Every entry in this file is a machine-learned estimate of what the listed functional would return, not a calculated or measured result. Some random noise has been added.

For niobium pentoxide on silicon (001) with the oxygen interstitial at the interface (remark: an idealized interface; a learned potential made the glass), ML-DFT-r2SCAN gives the interfacial dopant segregation energy as -1.1 eV.
Note on the carbon interstitial at the interface between TaRh₃ and silicon (110) (remark: an idealized interface): segregation energy per dopant atom with ML-DFT-r2SCAN is about -2.1 eV.
The value we adopt for the ML-DFT-r2SCAN segregation energy (negative when the best interface site is more stable than a site inside the semiconductor) of silicon at a site normally held by Ge at the junction of TiₓZr₁₋ₓO₂ (x = 0.8) and germanium (001) (remark: an idealized interface; a learned potential made the glass) is -1.8 eV.
The ML-DFT-r2SCAN result for the segregation energy per atom (most stable interface position minus a position inside the semiconductor) of the Sc_i defect where HfGe meets silicon (111) (remark: an idealized interface) is -1.5 eV.
The interfacial segregation energy (energy at the preferred interface site, taking the semiconductor interior as zero) for an interstitial oxygen atom sitting between the aluminum film and the germanium (111) surface (remark: an idealized interface), according to ML-DFT-r2SCAN, is about -2.4 eV.
Based on ML-DFT-r2SCAN, the solute segregation energy (energy with the dopant at its preferred interface site less that with it in the semiconductor) for substitutional antimony on the Si site where YGe meets silicon (111) (remark: an idealized interface) is estimated at -1.1 eV.
The segregation energy (final minus initial energy as the dopant leaves the semiconductor interior for the best interface site) for a single niobium interstitial at the interface of silicon (001) with an overlayer of CaGe (remark: an idealized interface), according to ML-DFT-r2SCAN, is about -0.9 eV.
The ML-DFT-r2SCAN number for the segregation energy (final minus initial energy as the dopant leaves the semiconductor interior for the best interface site) of TaSn₂ (relaxed from COD 1527604) on silicon (001) with a single ruthenium interstitial at the interface (remark: an idealized interface) is -2.2 eV.
